Crystal  Symmetry  Theory  Estimated minimum direct band gap with spin-orbit coupling [eV]
Ba2MgSn3As6  C2221  ML-r2SCAN+rVV10  0.7
Cu2ZnBr4  No. 121  ML-HSE06  2.7
InN3Cl12F6  No. 148  ML-r2SCAN+rVV10  2.4
C14H18Cl2N2S2  No. 14  ML-HSE06  3.8
CsAgCeBr6  No. 163  ML-HSE06  1.7
SbOICl2  No. 5  ML-HSE06  2.0
RbUSbO6  No. 14  ML-HSE06  3.6
SbPS4  No. 2  ML-r2SCAN+rVV10  2.2
LuMg2NpCl12  R-3  ML-r2SCAN+rVV10  1.0
Cs12K8NaLi3I24  Cm  ML-HSE06  4.3
SrPb4Se5  Immm  ML-r2SCAN+rVV10  0.5
HfMg(BO3)2  No. 148  ML-r²SCAN  5.8
LiAlV2O7  C2  ML-GW (G0W0@r2SCAN)  5.3
KAgSn2Cl6  R3  ML-HSE06  4.0
C2H8AuClN4S2  No. 15  ML-HSE06  3.8
PbAlIO6  No. 149  ML-r2SCAN+rVV10  2.6
CuSbSe2  No. 62  ML-r2SCAN+rVV10  0.7
RbTl3Sn4Sb4F24  No. 143  ML-HSE06  4.6
NaPb(ZrO3)F  No. 187  ML-HSE06  3.9
Na3Sr2PaO6  No. 12  ML-r²SCAN  3.7
K4HgMo3O12  C2/c  ML-HSE06  4.5
BaCaHgAs2  No. 36  ML-r2SCAN+rVV10  0.4
C5H6AgN3O2  No. 14  ML-r2SCAN+rVV10  2.9
YInWO6  No. 13  ML-r²SCAN  3.6